# Values estimated by a neural network for materials that may not exist (not calculations)

TiAl3-type NbGa$_3$(001)/face-centered cubic Pd(110) by ML-r2SCAN+rVV10 (remark: this method failed a lab check) → interfacial work of separation 4.38 J/m²
single-layer HfS$_2$/Au(111) by ML-r2SCAN+rVV10 with HSE06 band edges (remark: this method failed a lab check) → Schottky barrier Φ$_n$ 0.31 eV
hexagonal ThRu$_3$B$_2$ in P6/mmm, (0001) facet by ML-r2SCAN → electron work function 3.53 eV
copper, isolated Fe impurity by ML-r2SCAN → solution energy relative to the elemental solute 0.73 eV
Mg3Fe4V6O24 in P1, (1-10) surface by ML-r2SCAN+U+rVV10 → IP 7.30 eV
monoclinic Y$_2$CrS$_6$ in C2/c, paired Cr-on-Y and Y-on-Cr antisites, charge: 0 by ML-r2SCAN → E$_f$ (close antisite pair) 2.04 eV
ZnO(0001) with a Zr$_2$Pd overlayer by ML-r2SCAN with HSE06 band edges (remark: this method failed a lab check) → Schottky barrier Φ$_n$ -0.38 eV
tetragonal HfB$_4$C$_2$ in I4/mmm, (1 1 0) facet by an ML model of the study of adsorption in HSE06+D4 (starting from r2SCAN's structures) → adsorption energy of oxygen from HSE06 with the D4 dispersion correction -1.05 eV
Ca7AgGe7(PF6)F42 in R3 by ML-HSE06 → high-frequency dielectric constant 1.91
tetragonal lithium hydrosulfide in I4/m, (1 1 0) facet, from the bulk band edges by ML-HSE06 → IP 6.54 eV
interface between Ti$_3$Au and ZrO$_2$, with 2 interfacial O atoms per nm² by ML-r2SCAN (remark: a learned potential made the glass; this method failed a lab check) → EWF 3.72 eV
Ru2Si on ZnSe(001) by ML-r2SCAN with HSE06 band edges (remark: this method failed a lab check) → Schottky barrier Φ$_n$ 1.34 eV
monoclinic Zn$_6$Sc$_2$O in P2$_1$/c by ML-HSE06 → estimated band gap 0.00 eV
monoclinic In$_5$N$_2$ in C2/c by ML-r2SCAN → K$_0$ 58 GPa
SiO$_2$/HfO$_2$ (amorphous, oxide dipole layer with Ho/Eu = 75/25) by ML-r2SCAN (remark: a learned potential made the glass; this method failed a lab check; the HfO2 is largely crystalline) → gate threshold voltage shift -0.374 V
β-Ga$_2$O$_3$(010) with a NiSi overlayer by ML-r2SCAN with HSE06 band edges (remark: this method failed a lab check) → Schottky barrier Φ$_n$ 0.47 eV
single-layer BiOI/Nb$_2$CS$_2$ by ML-r2SCAN+rVV10 with HSE06 band edges (remark: this method failed a lab check) → Schottky barrier Φ$_n$ 0.89 eV
orthorhombic ZnBe$_3$Se$_4$ in Pmn2$_1$, (1 0 0) facet by ML-r2SCAN+rVV10 → γ$_{surf}$ 0.59 J/m²
tetragonal TaNbSiNi in I4mm by ML-r2SCAN → estimated band gap 0.00 eV
a-Ba$_{0.84}$Bi$_{0.11}$Sr$_{0.05}$O$_{1.055}$ by ML-r2SCAN+rVV10 (remark: a learned potential made the glass) → ΔE$_f$ -2.59 eV per atom
Ru in P63/mmc, dilute Pt solute by ML-r2SCAN → solution energy relative to the elemental solute 0.10 eV
tetragonal Cr$_2$Ni$_9$Ga in P4/mmm by ML-r2SCAN → E$_f$ -0.07 eV per atom
a-Ge$_{63}$S$_{20}$Si$_{11}$Sn$_6$ by ML-r2SCAN+rVV10 (remark: a learned potential made the glass) → Young's modulus E 70 GPa
Ca in Im-3m, dilute Cu solute by ML-r2SCAN → solution energy relative to the elemental solute 0.72 eV